Surrogate-model predictions

surrogate r2SCAN+rVV10 gives TcP3(100) deposited on LiO(0001) a work of separation (WoS) of 3.16 J m-2.

surrogate r2SCAN+rVV10 gives Y3Ge4(001) deposited on SrF2(111) (remark: this method failed a lab check: work of separation) a work of separation (WoS) of 0.83 J m-2.

surrogate r2SCAN+rVV10 predicts that PtSe2(0001) deposited on Cu2SiS3(010) (remark: this method failed a lab check: work of separation) has a work of separation (WoS) of 0.26 J m-2.

surrogate r2SCAN+rVV10 gives BaCeO3(010) deposited on LiF(100) a work of separation (WoS) of 0.63 J m-2.

surrogate r2SCAN+rVV10 predicts that Ir3Si(001) deposited on SmSF(001) (remark: this method failed a lab check: work of separation) has a work of separation (WoS) of 2.16 J m-2.

surrogate r2SCAN+rVV10 predicts that RhTe(10-10) deposited on FeRh(100) has a work of separation (WoS) of 2.65 J m-2.

surrogate r2SCAN+rVV10 predicts that Ce(111) on Sr-terminated SrVO3(001) (cubic perovskite type) (remark: this method has passed no lab check, and failed one on pairs that react) has an interfacial cleavage energy of 1.53 J m-2.

surrogate r2SCAN+rVV10 predicts that Sc2C(0001) deposited on Nb21S8(100) has a work of separation (WoS) of 2.79 J m-2.

surrogate r2SCAN+rVV10 predicts that Zr2Si(101) deposited on VRh3(110) has a work of separation (WoS) of 4.77 J m-2.

surrogate r2SCAN+rVV10 predicts that CoAl(110) on NbSi2(11−21) (C40 type) (remark: this method has passed no lab check, and failed one on pairs that react) has an interfacial cleavage energy of 3.63 J m-2.

surrogate r2SCAN+rVV10 predicts that Pd2B(010) deposited on CsS(101) (remark: this method failed a lab check: work of separation) has a work of separation (WoS) of 0.85 J m-2.

surrogate r2SCAN+rVV10 gives Os(0001) deposited on AlF3(11-20) (remark: this method failed a lab check: work of separation) a work of separation (WoS) of 0.49 J m-2.